Machine-learning estimates, not calculations

## Pt (100) grown on LiI (100)
ML-r2SCAN+rVV10 results
remark: this method failed a lab check: work of separation
work of separation (WoS): 1.11 J m-2

## Mo2GaC (0001) grown on cubic ZnS (110)
ML-r2SCAN+rVV10 results
remark: this method failed a lab check: work of separation
work of separation (WoS): 2.68 J m-2

## Au (100) grown on MnPd (110)
ML-r2SCAN+rVV10 results
work of separation (WoS): 3.02 J m-2

## La(001) on HfSi(210) (FeB structure)
ML-r2SCAN+rVV10 results
remark: this method has passed no lab check, and failed one on pairs that react
interfacial cleavage energy: 2.4 J m-2